Task: estimate the ML-r²SCAN+rVV10 result for amorphous Nb71As16Ga13 oxide (remark: a learned potential made the glass).
Answer: mass density (ρ) 4.2 g/cc

Q: What does ML-DFT-HSE06 give for glassy Si–Sb–Te–Se (9 at.% Si, 21 at.% Sb, 35 at.% Te and 35 at.% Se) (remark: a learned potential made the glass)?
A: The estimated bandgap without tail states is 1.6 eV.